Approximate values: calculated results with some random noise added.

Result for In0.8125Al0.1875As0.5P0.5/In0.8125Ga0.1875P on In0.8125Ga0.1875P(110), approximate HSE06 + SOC level, conduction band lineup (In0.8125Ga0.1875P measured from In0.8125Al0.1875As0.5P0.5): -0.08 eV.
For the interface of InAlN (In fraction 0.0625) with In0.25Al0.5625Ga0.1875N on GaN(0001), the conduction band lineup (In0.25Al0.5625Ga0.1875N measured from In0.0625Al0.9375N) at the approximate HSE06 + SOC level of theory is about -0.89 eV.
The approximate HSE06 + SOC value of the conduction band lineup (CdS0.1875Se0.0625Te0.75 measured from CdSe0.5Te0.5) for CdSe0.5Te0.5/CdS0.1875Se0.0625Te0.75 on MgTe(110) is 0.06 eV.
For the interface of InGaAs (In fraction 0.3125) with InAlAs (In fraction 0.875) on InP(001), the conduction band lineup (In0.875Al0.125As measured from In0.3125Ga0.6875As) at the approximate HSE06 + SOC level of theory is about -0.1 eV.
For the conduction band lineup (GaP0.875Sb0.125 measured from Al0.9375Ga0.0625P) of the interface of AlGaP (Al fraction 0.9375) with GaPSb (Sb fraction 0.125) on AlP(001), approximate HSE06 + SOC yields 0.64 eV.
The conduction band lineup (In0.875Al0.0625Ga0.0625As measured from In0.4375Ga0.5625As0.75Sb0.25) for the interface of In0.4375Ga0.5625As0.75Sb0.25 with In0.875Al0.0625Ga0.0625As on InP(001), according to approximate HSE06 + SOC, is about -0.36 eV.
The approximate HSE06 + SOC conduction band lineup (In0.9375Al0.0625As0.1875Sb0.8125 measured from InSb) for InSb/In0.9375Al0.0625As0.1875Sb0.8125 on InSb(001) (remark: a layer has next to no gap) is about 0.0 eV.
The conduction band lineup (Al0.875Ga0.125As0.0625Sb0.9375 measured from InAs0.875Sb0.125) obtained with approximate HSE06 + SOC for the interface of InAsSb (Sb fraction 0.125) with Al0.875Ga0.125As0.0625Sb0.9375 on InAs(001) is about 1.10 eV.
With the approximate HSE06 + SOC functional, the conduction band lineup (AlAs measured from In0.1875Al0.8125As0.9375P0.0625) for In0.1875Al0.8125As0.9375P0.0625/AlAs on GaAs(001) works out to about 0.08 eV.
The value we adopt for the approximate HSE06 + SOC conduction band lineup (Zn0.625Cd0.375S0.5625Se0.4375 measured from Al0.9375Ga0.0625As) of the interface of AlGaAs (Al fraction 0.9375) with Zn0.625Cd0.375S0.5625Se0.4375 on GaAs(110) (remark: this method failed a lab check: barrier for electrons) is about -0.6 eV.
Going by approximate HSE06 + SOC, the conduction band lineup (Hg0.1875Zn0.1875Mg0.625S0.625Se0.375 measured from Ge) for the interface of Ge with Hg0.1875Zn0.1875Mg0.625S0.625Se0.375 on GaAs(110) (remark: this method failed a lab check: barrier for electrons) should be -0.40 eV.
